Machine-learning estimates, not calculations

- hexagonal Hf(10-10)/tetragonal CoPt(001): ML-r2SCAN+rVV10 interface separation energy 5.3 J m-2
- P-3m1 HfTe2(0001) on I4/mmm Sr4As2O(001): ML-r2SCAN+rVV10 (remark: this method failed a lab check: work of separation) interface separation energy 0.6 J m-2
- monoclinic Nb6C5(110)/B2 NdCd(100): ML-r2SCAN+rVV10 interface separation energy 3.2 J m-2
- cubic ZrB12(110)/wolframite-type InNbO4(010): ML-r2SCAN+rVV10 (remark: this method failed a lab check: work of separation) interface separation energy 2.3 J m-2
- hexagonal BaAgSb(0001)/trigonal AlPO4(0001): ML-r2SCAN+rVV10 interface separation energy 1.6 J m-2
- rhombohedral B6P(10-11)/cubic GaSb(110): ML-r2SCAN+rVV10 interface separation energy 2.1 J m-2
- P-3m1 TiSe2(0001) on R-3 MgPSe3(0001): ML-r2SCAN+rVV10 (remark: this method failed a lab check: work of separation) interface separation energy 0.3 J m-2
- rhombohedral Ni3Se2(10-11)/cubic Xe(110): ML-r2SCAN+rVV10 (remark: this method failed a lab check: work of separation) interface separation energy 0.2 J m-2
- cubic CdTe(110)/cubic KHgF3(110): ML-r2SCAN+rVV10 interface separation energy 0.8 J m-2
- hexagonal PdTe(0001)/hexagonal BaAgSb(0001): ML-r2SCAN+rVV10 (remark: this method failed a lab check: work of separation) interface separation energy 1.1 J m-2
- α-Ti3AlC2(0001)/body-centered cubic Li(100): ML-r2SCAN+rVV10 interface separation energy 1.8 J m-2
- P-3m1 HfTe2(0001) on P2/c ZnWO4(010): ML-r2SCAN+rVV10 (remark: this method failed a lab check: work of separation) interface separation energy 0.3 J m-2
- Pm-3m NiAl(110) on Cmcm TiSi2(021): ML-r2SCAN+rVV10 interface separation energy 2.6 J m-2
- I4/mmm Pt2Si(112) on P63/mmc PtSn(10-10): ML-r2SCAN+rVV10 interface separation energy 2.4 J m-2
- trigonal La2O3(0001)/rhombohedral RbTmO2(10-14): ML-r2SCAN+rVV10 interface separation energy 0.9 J m-2
- tetragonal BaNb7O9(001)/tetragonal BaO2(001): ML-r2SCAN+rVV10 (remark: this method failed a lab check: work of separation) interface separation energy 0.9 J m-2
- MnP-type NiSi(111)–Mo(110) interface: ML-r2SCAN+rVV10 (remark: this method has passed no lab check, and failed one on pairs that react) work of interfacial separation per unit area 4.3 J m-2
- cubic CoSi(110)/monoclinic BiSe2(100): ML-r2SCAN+rVV10 (remark: this method failed a lab check: work of separation) interface separation energy 1.3 J m-2
- hexagonal Hf2S(0001)/cubic TiNiSn(110): ML-r2SCAN+rVV10 (remark: this method failed a lab check: work of separation) interface separation energy 3.8 J m-2
- tetragonal Mo3B2(110)/hexagonal Nb4AlC3(0001): ML-r2SCAN+rVV10 interface separation energy 5.5 J m-2
- hexagonal Co(0001)/cubic YNiBi(100): ML-r2SCAN+rVV10 (remark: this method failed a lab check: work of separation) interface separation energy 2.3 J m-2
- MgCu2-type ScNi2(111)/hexagonal Na3P(10-10): ML-r2SCAN+rVV10 (remark: this method failed a lab check: work of separation) interface separation energy 1.8 J m-2
- cubic LaPt2(111)/rhombohedral NaBiO3(0001): ML-r2SCAN+rVV10 (remark: this method failed a lab check: work of separation) interface separation energy 3.4 J m-2
- P6322 BaAl2O4(0001) on Pnma YFeO3(110): ML-r2SCAN+rVV10 interface separation energy 2.3 J m-2
- hexagonal YGa2(10-11)/cubic AgBr(110): ML-r2SCAN+rVV10 (remark: this method failed a lab check: work of separation) interface separation energy 1.4 J m-2
- cubic RbCl(110)/cubic C(111): ML-r2SCAN+rVV10 interface separation energy 0 J m-2
- cubic ScSb(100)/hexagonal Tc(0001): ML-r2SCAN+rVV10 interface separation energy 2.6 J m-2
- cubic CdS(100)/cubic Ge(110): ML-r2SCAN+rVV10 interface separation energy 1.5 J m-2
- rhombohedral SnSb2Te4(0001)/cubic Rb2TeCl6(100): ML-r2SCAN+rVV10 interface separation energy 0.2 J m-2
- cubic CoAl(110)/Cu3Au-type HfIr3(111): ML-r2SCAN+rVV10 interface separation energy 4.7 J m-2
- tetragonal TaRu(101)/tetragonal PrOI(001): ML-r2SCAN+rVV10 (remark: this method failed a lab check: work of separation) interface separation energy 0.5 J m-2
- cubic Rb2Se(110)/orthorhombic CrSBr(001): ML-r2SCAN+rVV10 interface separation energy 0.3 J m-2